Calculated results with some random noise added

{"compound": "monoclinic HfZrO4 (hafnium zirconate)", "space_group": "Pc", "system": "defect pair of carbon at the oxygen position and silicon at the hafnium position, an ordered alloy", "method": "approximate DFT-HSE06", "remark": "the host may rearrange around C_O(+4)", "binding energy (C_O^{••••} + Si_Hf^{×} → (C_O–Si_Hf)^{••••}, positive if bound) [eV]": 3.02}
{"compound": "GaN (gallium mononitride)", "system": "defect pair of calcium at the gallium position and hydrogen in an interstitial position", "method": "approximate DFT-HSE06", "binding energy (Ca_Ga^{×} + H_i^{•} → (Ca_Ga–H_i)^{•}, positive if bound) [eV]": 1.15}
{"compound": "h-boron nitride", "system": "defect pair of magnesium at the boron position and a missing nitrogen atom", "method": "approximate DFT-HSE06", "binding energy (neutral defects, positive if bound) [eV]": 6.89}
{"compound": "low quartz (silicon(IV) oxide)", "system": "defect pair of germanium at the silicon position and a missing oxygen atom", "method": "approximate DFT-HSE06", "remark": "the host may rearrange around Ge_Si–v_O(-2)", "binding energy (Ge_Si′ + v_O′ → (Ge_Si–v_O)′′, positive if bound) [eV]": 1.77}
{"compound": "4H-carborundum", "system": "defect pair of beryllium at the silicon position and beryllium at the silicon position", "method": "approximate DFT-HSE06", "remark": "Be_Si–Be_Si can rearrange into a lower defect", "binding energy (E_F = E_v + E_g/2, positive if bound) [eV]": -0.72}
{"compound": "beta-Ga2O3", "space_group": "C2/m", "system": "Al on Ga's site next to Cl on O's site", "method": "approximate DFT-HSE06", "binding energy (neutral defects, positive if bound) [eV]": -0.01}
{"compound": "theta-aluminum(III) oxide", "system": "defect pair of silicon at the aluminum position and silicon at the aluminum position", "method": "approximate DFT-HSE06", "binding energy (Si_Al′ + Si_Al′ → (Si_Al–Si_Al)′′, positive if bound) [eV]": 1.35}
{"compound": "diamond cubic Si", "space_group": "Fd-3m", "system": "Al on Si's site next to Sn on Si's site", "method": "approximate DFT-HSE06", "remark": "Al_Si–Sn_Si(0) may not be converged", "binding energy (p-type limit, E_F = E_v, positive if bound) [eV]": 0.14}